ML-r²SCAN gives Al9Mn2La [P6/mmm] a solar absorptance of an opaque sample of 42.4 %.

ML-r²SCAN gives PdNi6Co [Fm-3m] a solar absorptance of an opaque sample of 26.4 %.